ML-r2SCAN with HSE06 band edges gives a S interstitial (S$_{\mathrm{i}}$) in C$_2$H$_4$N$_4$O$_3$S (P2$_1$/c) (under the most favorable growth conditions for the defect) (remark: further charges may be stable) a formation energy with Fermi level in mid gap of 1.84 eV.

ML-DFT (r2SCAN) predicts that BeV$_8$Cr$_7$Fe$_{14}$Au$_7$ (Fm$\bar{3}$m) has an energy of formation of 0.04 eV per atom.

ML-DFT (r2SCAN) gives BaMg$_{10}$Si$_2$ (Fmmm) a resistivity at 300 K of 27.2 μΩ cm.

ML-DFT (r2SCAN) gives aluminum containing dissolved hafnium at 800 kelvin a free energy of segregation to grain boundaries of -0.32 eV.

ML-r2SCAN+rVV10 gives Zr$_3$VN$_7$O$_{22}$ (Pca2$_1$) an estimated band gap of 1.09 eV.

ML-DFT (r2SCAN) predicts that the BaZn$_2$P$_2$ (10$\bar{1}$1) surface (P$\bar{3}$m1) has an ionization potential of 3.48 eV.

ML-r2SCAN+rVV10 gives amorphous yttrium lutetium zinc aluminum oxide (Y$_{0.35}$Lu$_{0.29}$Zn$_{0.22}$Al$_{0.14}$O$_{1.39}$) (remark: a learned potential made the glass) a Young's modulus of 110 GPa.

ML-r2SCAN+rVV10 gives the tetragonal FePt(001)/tetragonal BAsO$_4$(100) interface (remark: this method failed a lab check) a work of separation of 2.29 J/m².

ML-DFT (r2SCAN) predicts that the Y$_4$Ga$_3$Sn (100) surface (Imm2) has a work function of 3.63 eV.

ML-DD-RSH-CAM predicts that Pt at the As position (PtAs) in In$_3$AsSe$_3$ (Cm) (remark: further charges may be stable) has a transition level above valence band (0/-1) of 0.97 eV.

ML-r2SCAN+rVV10 predicts that FrRb$_2$Ag$_3$Pb$_3$Se$_6$ (C2/m) has a mean electron mass of 0.35 electron masses.

ML-r2SCAN+rVV10 gives ML PbI$_2$/Ir(100) a unrelaxed work of separation of 1.65 J/m².

ML-DFT (r2SCAN) predicts that the neutral Cu vacancy (VCu) in Li$_4$Cu$_2$AsGe (Pmn2$_1$) (at the Cu-rich extreme) has a defect formation energy of 0.60 eV.

ML-DFT (r2SCAN) gives Sr5Li3Np3As3O6 (P21/m) (remark: without LO-TO splitting) a top optical phonon of 556 cm⁻¹.

ML-hybrid DFT (HSE06) predicts that the O vacancy (VO) in HoOI (P4/nmm) (remark: further charges may be stable; 4f levels left out) has a transition level above valence band (0/-1) of 4.33 eV.

ML-r2SCAN+rVV10 predicts that B-type pentoxide-structured Ta$_2$O$_5$(111) with a Pt$_3$Sn(111) overlayer (remark: this method failed a lab check) has a work of separation of 0.87 J/m².

ML-DFT (r2SCAN) gives Re deposited on BeTe(110) an interface energy of 1.86 J/m².

ML-r2SCAN+U gives ZnMnSiO$_5$ (P$\bar{1}$) a mean electron mass of 3.8 electron masses.

ML-r2SCAN+rVV10 gives Pm-3n W(111) on P63mc GaN(0001)B, fit 3 (remark: this method failed a lab check) a work of separation of 5.02 J/m².

ML-hybrid DFT (HSE06) gives LaAuO$_2$ (R$\bar{3}$m) (remark: without LO-TO splitting) a top optical phonon of 646 cm⁻¹.

ML-hybrid DFT (HSE06) gives La3NiO6 (Cmc21) an energy of formation of -2.88 eV per atom.

ML-DFT (r2SCAN) predicts that Ta13O33 (P2/m) has an energy of formation of -3.05 eV per atom.

ML-DFT (r2SCAN) predicts that La$_2$SeO$_5$ (I4/m) has a bulk modulus of 86 GPa.

ML-r2SCAN+rVV10 gives orthorhombic perovskite-structured LaScO$_3$(001) with a Cu(001) overlayer (remark: this method failed a lab check) a work of separation of 1.29 J/m².